Rb2BaTi2O6 in I4/mmm
functional: ML-r2SCAN
bulk modulus B0: 69 GPa

YAu6Zn6 in Immm
functional: ML-r2SCAN
bulk modulus B0: 122 GPa

Sr2Li4Zr6Co9N2 in P-42m
functional: ML-r2SCAN
bulk modulus B0: 81 GPa

Y2Cu2O2SeS in P4mm
functional: ML-r2SCAN
bulk modulus B0: 94 GPa

ScSiTe3 in P21/m
functional: ML-r2SCAN+rVV10
bulk modulus B0: 27 GPa

Ni2Ga5B4 in P4/mmm
functional: ML-r2SCAN
bulk modulus B0: 133 GPa

PuCuIn in P-62m
functional: ML-r2SCAN
bulk modulus B0: 76 GPa

Ni2Mo2Ir3Rh9 in P63mc
functional: ML-r2SCAN
bulk modulus B0: 294 GPa